Surrogate-model predictions for possibly hypothetical materials

Q: What does ML-r2SCAN give for AuPd deposited on a-ZrO₂ (remark: a learned potential made the glass; this method failed a lab check)?
A: The eWF is 4.97 eV.

Task: estimate the ML-r2SCAN+rVV10 result for Pm-3m LaCd(100) on P63/mmc CaIn2P2(0001) (remark: this method failed a lab check).
Answer: interfacial work of separation 2.46 J m-2

Q: What does ML-r2SCAN+rVV10 give for Ga₀.₄₈Sn₀.₃₂Ti₀.₂O₁.₇₆ glass (remark: a learned potential made the glass)?
A: The mass density is 5.52 g cm⁻³.

Task: estimate the ML-r2SCAN+U+rVV10 result for MnCl₂·4H₂O (space group P2₁/c, monoclinic).
Answer: electron effective mass m* 0.46 m_e

Task: estimate the ML-r2SCAN+rVV10 result for Hf₀.₅₉La₀.₂₉Y₀.₁₂O₁.₇₉ glass (remark: a learned potential made the glass).
Answer: mass density 7.92 g cm⁻³

Q: What does ML-r2SCAN+rVV10 give for (VH₄)Cl·3HF (space group R3, rhombohedral)?
A: The formation energy from the elements is -1.20 eV atom⁻¹.

Task: estimate the ML-r2SCAN+rVV10 result for TiAl(101) on a Li-ended LiAlO₂(101) (γ-LiAlO2 structure) substrate (remark: this method failed a lab check).
Answer: interfacial work of separation 1.06 J m-2

Q: What does ML-r2SCAN+U give for CaV2GeO7 (space group C2/c) (at 300 K)?
A: The lattice thermal conductivity κl in the absence of isotopic disorder is 3.8 W/mK.

Task: estimate the ML-r2SCAN with HSE06 band edges result for WRh₃/AlP(110) (remark: this method failed a lab check).
Answer: Schottky barrier to the conduction band 0.76 eV

Task: estimate the ML-r2SCAN result for Sr₄Zr₃O₁₀ (001) (space group I4/mmm, tetragonal).
Answer: ionization potential 4.55 eV

Task: estimate the ML-PBEsol result for Y₂Ge₃N₄ (space group P-4m2, tetragonal).
Answer: intrinsic resistivity at 300 K 30.5 μΩ-cm

Q: What does ML-r2SCAN give for CuAlGeTe4 (space group I-4)?
A: The mean κ_lat at 300 K with no phonon–isotope scattering (r2SCAN phonon BTE) is 5.2 W/mK.